Estimates for ideal, clean interfaces

tetragonal SnO2(110)/tetragonal MnO2(100) junction by surrogate r²SCAN+rVV10 -> work of separation 1.46 J m-2
LiGaO2(010) covered by V(110) by surrogate r²SCAN+rVV10 (remark: this method failed a lab check: a work of adhesion's change between two substrates) -> work of separation 2.92 J m-2
orthorhombic Ag3Sn(100)/hexagonal WB2(0001) junction by surrogate r²SCAN+rVV10 -> work of separation 3.46 J m-2
cubic CuBr(100)/tetragonal ThOTe(001) junction by surrogate r²SCAN+rVV10 -> work of separation 0.54 J m-2
413 MAX phase AlTi4N3(0001)/tetragonal Ni3P(101) junction by surrogate r²SCAN+rVV10 -> work of separation 5.02 J m-2
TiSi2(001) (Cmcm)/cubic TaN(100) junction by surrogate r²SCAN+rVV10 -> work of separation 2.25 J m-2
B2 VTc(111)/cubic LaSe(100) junction by surrogate r²SCAN+rVV10 -> work of separation 2.18 J m-2
Im-3m Mo(100) on P-43m Cu3TaSe4(110) by surrogate r²SCAN+rVV10 (remark: this method failed a lab check: work of separation) -> work of separation 2.55 J m-2